# Values estimated by a neural network for real and hypothetical materials (not calculations)

ML-DFT (r2SCAN) run on SrCuAs2 (Cmcm) finished: bulk modulus B = 67 GPa
ML-DFT (r2SCAN) run on orthorhombic Na2SnO2 (Pbcn), at 300 kelvin finished: κL (isotopically pure) = 2.41 W/mK
ML-DFT (r2SCAN) run on triclinic Ba2Ca2BeCdSe6 (P1) finished: formation energy from the elements = -1.79 eV per atom
ML-hybrid DFT (HSE06) run on monoclinic ZnSnSbAs (Cc), H interstitial (remark: further charges may be stable) finished: (0/+) donor level above the valence band = 0.48 eV
an ML model of a learned potential run on amorphous Si69Al28Y3 oxynitride with 6% N finished: mass density = 2.48 g/cm³
ML-DFT (r2SCAN) run on rhombohedral NaRhF6 (0001) (R-3) finished: specific surface energy = 0.17 J/m^2
ML-DFT (r2SCAN) run on monoclinic Ca4AuGa (C2/m) finished: shear modulus = 15.0 GPa
ML-DFT (r2SCAN) run on hexagonal LaGeSbO6 (P-6c2) finished: formation energy from the elements = -2.36 eV per atom